Estimates for ideal, clean interfaces

1. cubic TiTc(100)/cubic BP(110): ML-r2SCAN+rVV10 (remark: this method failed a lab check: work of separation) ideal work of separation (W_sep) 4.26 J m⁻²
2. hexagonal Ti5Si3(10-10)/rhombohedral ZrCl2(0001): ML-r2SCAN+rVV10 (remark: this method failed a lab check: work of separation) ideal work of separation (W_sep) 0.62 J m⁻²
3. hexagonal V2AlC(0001)/monoclinic SrBi2O4(100): ML-r2SCAN+rVV10 (remark: this method failed a lab check: work of separation) ideal work of separation (W_sep) 1.78 J m⁻²
4. cubic C(111)/monoclinic SrAl4O7(110): ML-r2SCAN+rVV10 ideal work of separation (W_sep) 1.78 J m⁻²
5. orthorhombic NbB(010)/GaSe(0001) (P63/mmc): ML-r2SCAN+rVV10 (remark: this method failed a lab check: work of separation) ideal work of separation (W_sep) 1.6 J m⁻²
6. hexagonal Pt2B(0001)/tetragonal Gd2BiO2(103): ML-r2SCAN+rVV10 ideal work of separation (W_sep) 2.16 J m⁻²
7. cubic YH2(111)/hexagonal GaN(0001)B: ML-r2SCAN+rVV10 (remark: this method failed a lab check: work of separation) ideal work of separation (W_sep) 2.33 J m⁻²
8. Al(001) on NbC(110) (rock salt structure): ML-r2SCAN+rVV10 (remark: this method has passed no lab check, and failed one on pairs that react) separation work 3.35 J m⁻²